Estimates, from a fitted model

For each compound: ML-estimated band gap [eV]; ML-estimated Debye temperature [K]; ML-estimated average atomic volume [Å³]; ML-estimated thermal conductivity [W/(cm K)]; ML-estimated energy of formation [eV/atom]
LaGdFe2O6 = 2.10, 459, 11.9, 0.0378, -2.84
Cd0.01In0.99Te0.07As0.93 = 0.56, 234, 28, 0.071, -0.28
Zn0.58Hg0.42Se = 0.95, 198, 25, 0.0107, -0.57
Sr2GaBiTe5 = 0.97, 171, 33, 0.0051, -1.01
Cs4CdBr6 = 4.80, 114, 40, 0.00391, -1.86
As0.36In0.32Ga0.68P0.64 (F-43m) = 1.81, 345, 23, 0.080, -0.44
Ag0.18Cu2.82Ho2RbS5 = 2.09, 271, 21, 0.0094, -1.42
Fe0.75Co0.25BiO3 = 2.18, 293, 13.3, 0.0220, -1.44